Machine-learning estimates, not calculations

formula, symmetry, case, method, remark, result
silicon, -, nearest-neighbour pair of a single Pd atom replacing Si and the Al-on-Si substitution, surrogate HSE06, -, binding energy evaluated at the conduction band's bottom 0.29 eV
wurtzite GaN, -, vacancy-assisted W on Ga sites (with V_Ga) with charge 0, ML-predicted r2SCAN, -, energy barrier for diffusion (excluding formation) 2.74 eV
α-Al2O3, R-3c, "nearest-neighbor pair of an extra, interstitial Be atom and Zr replacing an Al atom", ML-HSE06, -, binding energy for all-neutral constituents 1.36 eV
monoclinic HfO2, P21/c, 1NN complex of Se occupying one O site with interstitial Cu, surrogate HSE06, -, pair binding energy at total charge -1 0.9 eV
rhombohedral LaAlO3, R-3c, C occupying one O site with Li substituting for Al as its nearest neighbour, surrogate HSE06, -, fixed-charge binding energy for C_O(0) + Li_Al(-2) → C_O–Li_Al(-2) 0.23 eV
monoclinic ZrO2, -, complex of the Ti-on-Zr substitution and As on the Zr sublattice at nearest-neighbour separation, ML-HSE06, shallow levels aren't counted, ε(-2/-4) − E_V 4.73 eV
4H-SiC, -, Bi_Si-F_C complex, ML-predicted HSE06, -, association energy for Bi_Si(-1) + F_C(+1) → Bi_Si–F_C(0) 2.5 eV
zinc-blende SiGe, F-43m, "As_Si-N_Ge complex, an ordered alloy", ML-HSE06, -, binding energy associated with As_Si(+1) + N_Ge(-1) → As_Si–N_Ge(0) 1.26 eV
HfZrO4, Pc, "vacancy of Hf next to interstitial Cu, an ordered alloy", ML-HSE06, -, pair binding energy at total charge -1 3.72 eV
rutile TiO2, P42/mnm, complex of Ag substituting for Ti and the Ti vacancy, surrogate HSE06, -, charge-conserving binding energy for Ag_Ti(-1) + v_Ti(0) → Ag_Ti–v_Ti(-1) 0.73 eV
fluorite CaF2, -, interstitial Cl beside O at a F site, ML-predicted HSE06, -, neutral-state association energy 1.14 eV
zinc-blende BN, -, Ga_B-Hf_B pair, ML-estimated HSE06, -, binding energy (positive if they attract) (between neutral defects) 0.52 eV
diamond-cubic Ge, Fd-3m, germanium vacancy beside a bismuth atom occupying a germanium site, estimated HSE06, shallow levels aren't counted, ε(-1/-2) referenced to the valence band edge 0.42 eV
C, -, "Sb_C + V_C complex [-2], diamond-cubic", surrogate r2SCAN, -, migration barrier 9.23 eV
β-Si3N4, P63/m, Si_N substitutional defect paired with the In-on-Si substitution at nearest-neighbour distance, ML-HSE06, -, association energy for In_Si(0) + Si_N(+1) → In_Si–Si_N(+1) 2.44 eV
β-Ga2O3, -, single Cr interstitial in the first coordination shell of a single Mg atom replacing Ga, ML-HSE06, shallow levels aren't counted, transition level below conduction band (+3/+2) 3.95 eV
rutile SnO2, P42/mnm, Si replacing an O atom next to the O vacancy, ML-predicted HSE06, -, binding energy (positive if they attract) (Si_O(+6) + v_O(+2) → Si_O–v_O(+8)) -2.69 eV
wurtzite AlN, -, 1NN complex of Re on the Al sublattice with Sn substituting for Al, ML-estimated HSE06, -, binding energy (positive if they attract) (Re_Al(+2) + Sn_Al(+1) → Re_Al–Sn_Al(+3)) -0.99 eV
zinc-blende ZnTe, -, W_i(0), ML-predicted HSE06, -, migration barrier 1.15 eV
zinc-blende GaP, -, vacancy-assisted N on P sites (with V_P) [+1], surrogate r2SCAN, -, kinetic barrier to long-range diffusion 2.76 eV
TiSi2, Fddd, "substitutional Re on the Ti sublattice diffusing with a Ti vacancy, C54", ML-predicted r2SCAN, -, rate-limiting migration barrier 4.75 eV
orthorhombic Si2N2O, -, Cd in place of one Si atom paired with a F_N substitution, surrogate HSE06, -, binding energy of the -2 complex 1.26 eV
"crystalline InGaZnO4, with Ga and Zn ordered in rows", -, vacant gallium site next to an O_i interstitial, ML-estimated HSE06, -, neutral complex dissociation energy 1.54 eV
2H-MoS2, P63/mmc, Ta_Mo-Y_Mo complex, estimated HSE06, -, binding energy for all-neutral constituents -0.06 eV